Machine-learning estimates, not calculations

| Crystal | Theory | Remark | Result |
|---|---|---|---|
| ScNi2 (100)/Ag2GeO3 (001) | ML-predicted r²SCAN+rVV10 | this method failed a lab check: work of separation | ideal work of separation (W_sep) 3.4 J/m2 |
| NbP (001)/TaN (10-11) (P-62m) | ML-predicted r²SCAN+rVV10 | - | ideal work of separation (W_sep) 3.76 J/m2 |
| rock salt-structured NaCl (110)/Pd (001) interface | ML-predicted r²SCAN+rVV10 | this method failed a lab check: a work of adhesion's change between two substrates | separation work 0.74 J/m2 |
| YB4 (001)/bcc W (100) | ML-predicted r²SCAN+rVV10 | - | ideal work of separation (W_sep) 5.98 J/m2 |
| HfRu (110)/RbI (110) | ML-predicted r²SCAN+rVV10 | this method failed a lab check: work of separation | ideal work of separation (W_sep) 0.48 J/m2 |
| β-YF3-structured YF3 (001)/Sr (111) interface | ML-predicted r²SCAN+rVV10 | this method failed a lab check: a work of adhesion's change between two substrates | separation work 0.89 J/m2 |
| Fm-3m ZrN(100) on Ia-3 In2O3(100) | ML-predicted r²SCAN+rVV10 | this method failed a lab check: work of separation | ideal work of separation (W_sep) 2.01 J/m2 |
| Ca(111) on Si-ended Mo3Si(110) (A15 structure) | ML-predicted r²SCAN+rVV10 | this method has passed no lab check, and failed one on pairs that react | separation work 2.41 J/m2 |
| NbIr3 (110)/Sr3P4 (010) | ML-predicted r²SCAN+rVV10 | this method failed a lab check: work of separation | ideal work of separation (W_sep) 3.44 J/m2 |
| FeNi3 (111)/ZrIr3 (111) | ML-predicted r²SCAN+rVV10 | - | ideal work of separation (W_sep) 4.55 J/m2 |
| P63/mmc Mg(10-10) on Fd-3m HfMo2(100) | ML-predicted r²SCAN+rVV10 | - | ideal work of separation (W_sep) 2.84 J/m2 |
| I4/mmm La2BiO2(101) on R-3m KSmS2(0001) | ML-predicted r²SCAN+rVV10 | this method failed a lab check: work of separation | ideal work of separation (W_sep) 0.68 J/m2 |